Surrogate-model predictions

| Formula | Space group | Case | Method | Remark | Result |
|---|---|---|---|---|---|
| HfO2 | Pca21 | tungsten-lutetium pair (W_Hf–Lu_Hf) | estimated HSE06 | - | binding energy (energy cost of separating the pair) for E_F = E_v + E_g/2 0.42 eV |
| theta-Al2O3 | - | rhenium-germanium pair (Re_Al–Ge_Al) | estimated HSE06 | - | binding energy (energy cost of separating the pair) for E_F = E_v + E_g/2 -0.5 eV |
| 4H-SiC | - | potassium-oxygen pair (K_i–O_C) | surrogate HSE06 | - | binding energy (energy cost of separating the pair) for neutral defects 1.03 eV |
| Si-I | - | lithium-lithium pair (Li_i–Li_i) | ML-predicted HSE06 | - | binding energy (energy cost of separating the pair) for neutral defects -0.03 eV |
| bixbyite In2O3 | Ia-3 | B on In's site next to Hf on In's site | estimated HSE06 | - | binding energy (energy cost of separating the pair) for B_In^1+ + Hf_In^1+ → (B_In-Hf_In)^2+ -0.04 eV |
| wurtzite GaN | - | nitrogen-tin pair (N_i–Sn_Ga) | estimated HSE06 | shallow levels aren't counted | (1+/0) thermodynamic transition level above the valence band edge 1.79 eV |